Task: estimate the ML-DFT (r2SCAN) result for the CaGe/diamond(100) interface.
Answer: interface energy 4.0 J/m²

Task: estimate the ML-DFT (r2SCAN) result for the FeNi/InP(100) interface.
Answer: interface energy 1.2 J/m²

Task: estimate the ML-DFT (r2SCAN) result for the NiGa/SiGe(100) interface.
Answer: interface energy 0.8 J/m²

Task: estimate the ML-DFT (r2SCAN) result for HfIr3 on CdSe(10-10).
Answer: interface energy 0.9 J/m²